Calculated results with some random noise added

With approximate DFT-HSE06, we obtain for the La_{Hf}–La_{Hf} center in ferroelectric orthorhombic HfO2 (remark: the host may rearrange around La_Hf–La_Hf(+1)) a trap level Et − Ev (0/+) of 0.7 eV.